Surrogate-model predictions

Q: What does ML-estimated r2SCAN+rVV10 give for tetragonal CoSn₂(110) on top of cubic NdHg(111)?
A: The work of separation is 2.61 J m⁻².

Task: estimate the ML-estimated r2SCAN+rVV10 result for the AlF₃(011̄2)–Li(110) interface (remark: this method failed a lab check: a work of adhesion's change between two substrates).
Answer: work of separation 1.16 J m⁻²

Task: estimate the ML-estimated r2SCAN+rVV10 result for orthorhombic IrSi(010) on top of cubic PtSn₂(110).
Answer: work of separation 2.28 J m⁻²

Task: estimate the ML-estimated r2SCAN+rVV10 result for hexagonal Zr₂InN(0001) on top of trigonal Co₂AlSi₂(0001).
Answer: work of separation 4.21 J m⁻²

Task: estimate the ML-estimated r2SCAN+rVV10 result for Imm2 Cu2SnTe3(101) on R-3m YOF(01-12) (remark: this method failed a lab check: work of separation).
Answer: work of separation 0.46 J m⁻²

Q: What does ML-estimated r2SCAN+rVV10 give for Fm-3m NaCl(100) on Fdd2 PtF4(100)?
A: The work of separation is 0.92 J m⁻².

Q: What does ML-estimated r2SCAN+rVV10 give for cubic RbGeI₃(100) on top of orthorhombic CuSbS₂(001)?
A: The work of separation is 0.32 J m⁻².

Q: What does ML-estimated r2SCAN+rVV10 give for cubic LaSn₃(100) on top of orthorhombic SrCaGe(100) (remark: this method failed a lab check: work of separation)?
A: The work of separation is 1.13 J m⁻².

Q: What does ML-estimated r2SCAN+rVV10 give for P6/mmm YB2(10-10) on I4/mmm Bi2O2Se(103) (remark: this method failed a lab check: work of separation)?
A: The work of separation is 2.15 J m⁻².

Task: estimate the ML-estimated r2SCAN+rVV10 result for cubic ZrRh₃(111) on top of hexagonal YCu₅(101̄0).
Answer: work of separation 3.7 J m⁻²

Q: What does ML-estimated r2SCAN+rVV10 give for the Si₂N₂O(010)–Bi(0001) interface (remark: this method failed its lab check)?
A: The work of separation is 0.43 J m⁻².

Task: estimate the ML-estimated r2SCAN+rVV10 result for cubic HoRh(111) on top of cubic YPt₃(100).
Answer: work of separation 3.96 J m⁻²